These calculated values have been blurred a little, so none is exact.

If approximate HSE is used for N on O's site next to Sr on Hf's site in HfO2 (Pca21), the resulting binding energy of the complex (neutral defects, energy released on pairing) is about 2.86 eV.
For the F$_{O}$–S$_{O}$ center in wurtzite ZnO (P6$_3$mc), the approximate HSE binding energy of the complex (neutral defects, energy released on pairing) is about -0.12 eV.
Density functional theory with approximate HSE puts the binding energy of the complex (C$_{O}^{+6}$ + Sr$_{Hf}^{-2}$ -> (C$_{O}$–Sr$_{Hf}$)$^{+4}$, energy released on pairing) for the C$_{O}$–Sr$_{Hf}$ center in ZrHfO$_4$ (Pc, long-range-ordered alloy) (remark: C_O–Sr_Hf(+4) may not be converged; the host may rearrange around C_O(+6); C_O(+6) may not be converged) at about 2.38 eV.
The approximate HSE result for the three-dimensional migration energy of Co migration by the interstitial mechanism in BAs (F-43m, zinc-blende, charge 0, unpaired electrons: 1) is 1.47 eV.
If approximate r²SCAN is used for the S$_{P}$–Te$_{P}$ center in zinc-blende GaP (remark: the host may rearrange around S_P–Te_P(0)), the resulting metastable (+1/0) thermodynamic transition level above the valence band edge is 1.44 eV.
The (+2/+1) thermodynamic transition level below the conduction band edge that approximate HSE assigns to Sn on Si's site next to interstitial O in alpha-quartz SiO2 (P3221) is about 6.6 eV.
At the approximate r²SCAN level, the segregation energy per defect for the Rh Σ5(210) GB with Cl substituting for Rh at the expanded site is about -2.3 eV.
For the Si$_{0.5}$Ge$_{0.5}$/Si(111) interface containing Cl interstitials (impurity sheet density 1.95×10¹⁴ cm⁻²) (remark: the alloy is an ordered stand-in), the partition energy in Si$_{0.5}$Ge$_{0.5}$ relative to Si expected from approximate r²SCAN is -0.32 eV.
With approximate r²SCAN, the three-dimensional migration energy for diffusion of interstitial chlorine in bixbyite Sc$_2$O$_3$ (-1 charge state) (remark: In r2SCAN a form with the displaced host atom further from the guest, or the host further rearranged, lies up to 0.6 eV below the lowest compact form) is 1.96 eV.
With exchange and correlation described by approximate HSE, the binding energy of the complex (neutral defects, energy released on pairing) for the Ga$_{Zr}$–Sr$_{Zr}$ center in baddeleyite (ZrO$_2$) (remark: the host may rearrange around Ga_Zr–Sr_Zr(0); the host may rearrange around Sr_Zr(0)) is about 1.5 eV.
What does approximate r2SCAN+rVV10 with HSE06 band edges give for the conduction band step from MgPSe$_3$ to Bi$_2$Te$_2$Se of a bilayer with Bi$_2$Te$_2$Se on top of MgPSe$_3$? -1.44 eV.
